Estimates, from a fitted model

For each compound: ML-estimated atomic volume [Å³/atom]; ML-estimated enthalpy of formation from the elements [eV/atom]
Zn1.94Cr0.06O3: 11.95 -1.3
LiAlS2: 19.69 -1.5
MnNiBi2O6: 11.91 -1.5
CeIN (P4/nmm): 25.2 -1.8
GeP2C6I18F4 (P2_1/c, No. 14): 33.7 -0.21
AgSb3Zr2: 23.4 -0.59
LiAlF4: 10.34 -3.7
KPrFeC6N6 (P-31c, No. 163): 18.41 -0.23
La3AsSe5Br2: 28.0 -1.8
ReSiH6N3O4: 10.08 -0.9
Cs3Fe2P3S12: 27.2 -0.9
FeCo0.8Mn0.2PO: 11.03 -1.1
Ba3AlSb3 (Cmce, No. 64): 38.0 -1.0
BaGaC5O5Cl3: 20.5 -1.3
NdGaSe4: 25.3 -1.2
TlP6H2I3O7: 20.8 -1.2
Ta2W2O9 (P2_1/c, No. 14): 11.57 -2.6
ordered HfMg0.5Zn0.5O3: 11.26 -3.3
Ba2BrFeO3: 19.30 -2.6
ScPd2: 16.46 -0.8
SbP2H14C5S2F3: 11.75 -0.37
VCd2H7S8: 17.58 -0.41
CaSn2: 29.1 -0.51
TaAgH8Li2N2O4: 9.28 -1.1
Ti3BH4SeI2F6: 16.26 -1.9
ErIn4Zr: 23.3 -0.47
BaCu2(BO3)2: 12.83 -2.2
Er2Ge2S7: 22.8 -1.3
Pb0.95Ba0.05F2: 17.55 -2.4
LiH7Ta4O2: 8.66 -0.74
H5Bi2SC2O6: 11.61 -0.9
Ni2HfF8: 12.32 -3.0